Properties predicted by machine learning for real and hypothetical materials (not calculations)

ML-GGA-PBEsol gives Ga2Al3O8 (space group C2/m) a Young's modulus (Y) of 221 GPa.
ML-r²SCAN gives Ba6CuIn2C (space group P-62m) a Young's modulus (Y) of 22.2 GPa.
ML-r²SCAN predicts that Nb8Ru (space group I4/mmm) has a Young's modulus (Y) of 124 GPa.
ML-r²SCAN predicts that Ba8Mo8O23 (space group I4/mmm) has a Young's modulus (Y) of 218 GPa.
ML-r2SCAN+U predicts that AuTaO4 (space group P21/m) has a Young's modulus (Y) of 122 GPa.
ML-r2SCAN+rVV10 gives SrCaLaIn2Ga (space group P63/mmc) a Young's modulus (Y) of 70 GPa.
ML-r2SCAN+rVV10 predicts that TlRh3Bi2O6 (space group P63/mcm) has a Young's modulus (Y) of 74 GPa.
ML-r2SCAN+D4 predicts that TiTeS (space group P3m1) has a Young's modulus (Y) of 49.6 GPa.
ML-r²SCAN predicts that Nb5VO15 (space group Cc) has a Young's modulus (Y) of 155 GPa.
ML-r2SCAN+rVV10 gives Ba2MgCd2Hg2Te7 (space group P2/m) a Young's modulus (Y) of 37.2 GPa.
ML-DFT-LDA gives V2CSe (space group P63/mmc) a Young's modulus (Y) of 244 GPa.
ML-r2SCAN+rVV10 gives PdCd7As7P6 (space group R3) a Young's modulus (Y) of 55 GPa.
ML-r2SCAN+rVV10 gives La3BSe6 (space group I-4m2) a Young's modulus (Y) of 64 GPa.
ML-r²SCAN gives SnRhIrPb2 (space group C2/c) a Young's modulus (Y) of 100 GPa.
ML-r²SCAN predicts that InRh7 (space group Fm-3m) has a Young's modulus (Y) of 326 GPa.
ML-r2SCAN+rVV10 predicts that Ge2Bi6SbN2 (space group Immm) has a Young's modulus (Y) of 39.1 GPa.
ML-r²SCAN gives Ca3TlMg (space group Cmmm) a Young's modulus (Y) of 44.1 GPa.
ML-r²SCAN gives Ca6In3Ir2PtN3 (space group I4/mmm) a Young's modulus (Y) of 107 GPa.
ML-GGA-PBEsol gives Ga2Yb3O8 (space group C2/m) a Young's modulus (Y) of 159 GPa.
ML-r²SCAN predicts that Cu2GeO3 (space group C2/m) has a Young's modulus (Y) of 115 GPa.
ML-r2SCAN+rVV10 gives CsTe (space group I4/mcm) a Young's modulus (Y) of 18.8 GPa.
ML-r2SCAN+rVV10 predicts that Li2EuZr2Ni2Bi4 (space group P4/nmm) has a Young's modulus (Y) of 92 GPa.
ML-r²SCAN predicts that Ti2Cu9Mo2Au3Se16 (space group P-42m) has a Young's modulus (Y) of 43.1 GPa.
ML-r²SCAN predicts that PrFe4Cr12 (space group Im-3) has a Young's modulus (Y) of 176 GPa.